Estimated by a model fitted to DFT

potassium(110) bonded to W-terminated tungsten carbide (0001); estimated r²SCAN+rVV10 (remark: this method has passed no lab check, and failed one on pairs that react); interfacial cleavage energy: 1.04 J/m²
P-421c Pd4S(100) on P42/mnm MoO2(101); estimated r²SCAN+rVV10; work of separation (WoS): 2.36 J/m²
nickel(100) (Fm-3m) deposited on pentatantalum trisilicide (211) (I4/mcm); estimated r²SCAN+rVV10; work of separation (WoS): 4.84 J/m²
R-3m GeSb2Te4(0001) on P63/m Si3N4(10-10); estimated r²SCAN+rVV10; work of separation (WoS): 0.74 J/m²